{"compound": "ZrRu/3C-SiC(001) contact", "method": "ML-r2SCAN with HSE06 band edges", "remark": "this method failed a lab check", "electron injection barrier [eV]": 0.43}
{"compound": "magnesium gold selenide Mg₂AuSe", "space_group": "#63", "method": "ML-DFT (r2SCAN)", "estimated energy gap [eV]": 0.00}
{"compound": "CaNd₃Al₃WO₁₃", "space_group": "#146", "method": "ML-hybrid DFT (HSE06)", "high-frequency relative permittivity": 4.14}
{"compound": "Ba₇SrCaZrO₁₉", "space_group": "#15", "method": "ML-DFT (r2SCAN)", "average electron effective mass [m0]": 1.00}
{"compound": "AlTaO₄(010) [Pbcn]/InGaP₂(100) [P-4m2] [zincblende (110)] junction", "method": "ML-r2SCAN+rVV10", "remark": "this method failed a lab check", "work of separation (WoS) [J/m2]": 0.61}
{"compound": "LiInO₂ (lithium indate)", "space_group": "#31", "system": "zirconium substitutional on lithium, in the growth that favours it most", "method": "ML-r2SCAN with HSE06 band edges", "remark": "further charges may be stable", "formation energy (E_F = E_g/2) [eV]": -0.58}
{"compound": "praseodymium manganese antimonide Pr₃MnSb₅", "space_group": "#193", "method": "ML-r2SCAN+rVV10", "free-carrier plasma frequency [eV]": 3.48}
{"compound": "Ca2Gd2O5", "space_group": "P21/c", "method": "ML-r2SCAN0", "high-frequency relative permittivity": 3.52}
{"compound": "LiGeO₂F", "space_group": "#62", "method": "ML-r2SCAN+rVV10", "modulus of rigidity (G) [GPa]": 105}
{"compound": "ZrSi₂(010) [Cmcm]/Cs₂HgO₂(001) [I4/mmm] junction", "method": "ML-r2SCAN+rVV10", "remark": "this method failed a lab check", "work of separation (WoS) [J/m2]": 0.80}
{"compound": "thallium titanium oxide Tl₄TiO₄", "space_group": "#4", "method": "ML-DFT (r2SCAN)", "remark": "without LO-TO splitting", "ω_max(Γ) [cm^-1]": 741}
{"compound": "rubidium lanthanum tin oxide RbLaSnO₄", "space_group": "#19", "method": "ML-DFT (r2SCAN)", "modulus of rigidity (G) [GPa]": 32.0}
{"compound": "BaCdP₂O₇ (barium cadmium diphosphate)", "space_group": "#2", "system": "(011) surface plane", "method": "ML-DFT (r2SCAN)", "VBM depth below vacuum [eV]": 6.61}
{"compound": "aluminum cobalt rhodium oxide Al₃Co₂Rh₃O₁₂", "space_group": "#62", "method": "ML-hybrid DFT (HSE06)", "high-frequency relative permittivity": 5.75}
{"compound": "glassy Al₂O₃-SiO₂-HfO₂-ZrO₂ (molar ratio 38.9:30.6:19.4:11.1)", "method": "ML-r2SCAN+rVV10", "remark": "a learned potential made the glass", "E [GPa]": 128}
{"compound": "NiIr6InTe", "space_group": "C2/m", "method": "ML-DFT (r2SCAN)", "formation energy per atom [eV/atom]": 0.00}